Machine-learning estimates for real and hypothetical materials.

Within ML-r2SCAN with HSE06 band edges, a Ta2Co/Si(110) Schottky contact (remark: this method failed a lab check) is found to have a Schottky barrier Φ_n of 0.50 eV. Within ML-r2SCAN with HSE06 band edges, a ScPt3/O-terminated diamond(001) Schottky contact (remark: this method failed a lab check) is found to have a Schottky barrier Φ_n of 3.60 eV. a EuSi2/Si(001) Schottky contact was studied in ML-r2SCAN with HSE06 band edges (remark: this method failed a lab check), where its Schottky barrier Φ_n equals 0.51 eV. a Ni5Ga3/Si(001) Schottky contact, with segregated Te was studied in ML-r2SCAN with HSE06 band edges (remark: this method failed a lab check), where its Schottky barrier Φ_n equals 0.36 eV. a Co/Si(110) Schottky contact was studied in ML-r2SCAN with HSE06 band edges (remark: this method failed a lab check), where its Schottky barrier Φ_n equals 0.58 eV. Within ML-r2SCAN with HSE06 band edges, a VRh/CdS(000-1) Schottky contact (remark: this method failed a lab check) is found to have a Schottky barrier Φ_n of 0.39 eV. a MoIr/AlN(0001) Schottky contact was studied in ML-r2SCAN with HSE06 band edges (remark: this method failed a lab check), where its Schottky barrier Φ_n equals 3.18 eV. Within ML-r2SCAN with HSE06 band edges, MnSi on ZnO(000-1) (remark: this method failed a lab check) is found to have a Schottky barrier Φ_n of -0.31 eV.